Properties predicted by machine learning for materials that may not exist (not simulated directly):

We ran ML-r2SCAN+rVV10 on amorphous gallium indium tellurium oxide (In/(Ga+In+Te) = 0.18, Te/(Ga+In+Te) = 0.15) (remark: a learned potential made the glass) and found that its E is 98 GPa.

When LiMo2O11P2 in P21/m, no. 11 is calculated with ML-r2SCAN+U, the formation energy is -2.26 eV atom⁻¹.

When Rb3NaCaCuSiSn3 in P-1 is calculated with ML-DFT (r2SCAN), the static k value is 14.5.

We ran ML-r2SCAN+rVV10 on 1L-PbI2 supported on NiSi2 (111) and found that its ideal work of separation (unrelaxed) is 0.24 J m⁻².

When amorphous silicon strontium scandium oxide (Sr/(Si+Sr+Sc) = 0.36, Sc/(Si+Sr+Sc) = 0.14) is calculated with ML-DFT (r2SCAN) (remark: a learned potential made the glass), the estimated Eg including tail states is 4.40 eV.

When the junction between AlAsSb (Sb fraction 0.6875) and AlGaSb (Al fraction 0.3125), (110) orientation, at the in-plane lattice constant of GaSb is calculated with ML-HSE06 + SOC (remark: this method failed a lab check), the conduction band offset of Al0.3125Ga0.6875Sb with respect to AlAs0.3125Sb0.6875 is -0.04 eV.

We ran ML-DFT (r2SCAN) on Ni8Ru21Sc28Sn2Ti5 in P-3m1, no. 164 and found that its plasma frequency ωp is 3.02 eV.

We ran ML-DFT (r2SCAN) on a (001)-oriented surface of Ta2Te4Ti3 in C2/m, no. 12 and found that its surface energy is 0.20 J m⁻².

We ran ML-DFT (r2SCAN) on BaAm2ZnO5 in P4/mbm and found that its hole effective mass is 3.9 m0.

When Se5Zr3 in Fddd, no. 70 is calculated with ML-r2SCAN+rVV10, the estimated band-gap energy is 0.00 eV.

We ran ML-DFT (r2SCAN) on a (010)-oriented surface of CaCeN3Nb2O3 in Pm, no. 6 and found that its surface energy is 1.26 J m⁻².

We ran ML-r2SCAN with HSE06 band edges on fluorine on the oxygen site in GeO6S2 in P21/c, no. 14 (remark: further charges may be stable) and found that its (0/-1) CTL above the VBM is 4.25 eV.

When interstitial Ge in Zn2GeO4 in P4322 is calculated with an ML model of the study of a defect (r2SCAN, against HSE06's band edges) (remark: further charges may be stable), the defect formation energy (DFE) with EF at the center of the band gap, under defect-favoring growth conditions is 1.50 eV.

When CdCs2Si in Cmcm, no. 63 is calculated with ML-DFT (r2SCAN), the hole effective mass is 1.38 m0.

When SiO2/HfO2 (amorphous, oxide dipole layer with Ho/U = 75/25) is calculated with ML-DFT (r2SCAN) (remark: a learned potential made the glass; this method failed a lab check; the HfO2 is largely crystalline), the ΔVth is -0.231 V.

When the (211) surface of Nb3Pt in Pm-3n is calculated with ML-r2SCAN+rVV10, the work function φ is 4.10 eV.

When a-Te-As-Ge-Si (30 at.% As, 16 at.% Ge and 16 at.% Si, balance Te) is calculated with an ML model of a learned potential, the density is 4.73 g/cm3.

When the (110) surface of Ga5Ge2 in C2/m is calculated with ML-DFT (r2SCAN), the work function φ is 4.39 eV.

We ran ML-r2SCAN+rVV10 with HSE06 band edges on 1L-antimonene supported on NiSi2 (110) (remark: this method failed a lab check) and found that its n-type SBH is 0.77 eV.

We ran ML-DFT (r2SCAN) on In2LaNi26Sb7Sn in P4/nmm, no. 129 and found that its G is 61 GPa.

When Al12Ca3Rh4 in P63/mmc, no. 194 is calculated with ML-DFT (r2SCAN), the plasma frequency ωp is 2.32 eV.

We ran ML-r2SCAN+rVV10 on La (100) [Fm-3m] deposited on LaGaO3 (110) [Pnma] (remark: this method failed a lab check) and found that its ideal work of separation (W_sep) is 2.46 J m⁻².

We ran ML-r2SCAN+rVV10 with HSE06 band edges on 1L-TiS3 supported on WSi2 (110) (remark: this method failed a lab check) and found that its n-type SBH is 0.14 eV.

When As3Ga3In2S15 in P21/c, no. 14 is calculated with ML-HSEsol, the formation energy is -0.44 eV atom⁻¹.

We ran ML-hybrid DFT (HSE06) on Mg2HgTe3 in Cmc21 and found that its estimated band-gap energy is 2.16 eV.

When CeCl2Cs2Se2 in I4/mmm, no. 139 is calculated with ML-r2SCAN+rVV10, the electron effective mass m* is 15.6 m0.

We ran ML-DFT (r2SCAN) on zirconium oxysulfide in P213, no. 198 and found that its G is 61 GPa.

When amorphous Si61Y39 oxynitride with 40% N is calculated with an ML model of a learned potential, the density is 3.84 g/cm3.

When Cd2K2Te3 in C2/c, no. 15 is calculated with ML-r2SCAN+rVV10, the G is 10.0 GPa.

We ran ML-DFT (r2SCAN) on the (0001) surface of V2O2(CN2) in P-3m1 (from the bulk band edges) and found that its ionisation energy is 5.79 eV.

When a film of Au (001) on V-terminated 211 MAX-type V2AlC (0001) is calculated with ML-r2SCAN+rVV10 (remark: this method failed a lab check), the separation work is 4.33 J m⁻².

We ran ML-DFT (r2SCAN) on a (0001)-oriented surface of PPdW2 in P-6m2, no. 187 and found that its work function φ is 4.89 eV.